Machine-learning estimates, not calculations

ML-estimated hybrid DFT (HSE06) gives Hf on Si's site next to P on O's site in α-quartz SiO2 (space group P3221) (remark: shallow levels aren't counted) a trap depth Ec − Et (+/2+) of 6.09 eV. estimated hybrid DFT (HSE06) gives Cl_C-Zn_Si in 4H-silicon carbide (space group P6₃mc, no. 186) (remark: shallow levels aren't counted) a trap depth Ec − Et (0/+) of 0.68 eV.